ML-r2SCAN+rVV10 gives amorphous Sb39Ge16Te45 (remark: a learned potential made the glass) a Young's modulus of 25 GPa.
ML-r2SCAN+rVV10 predicts that non-crystalline Si₂₁Y₁₀.₉Ba₁₀.₁O₃₇.₁N₂₀.₉ (remark: a learned potential made the glass) has a Young's modulus of 85 GPa.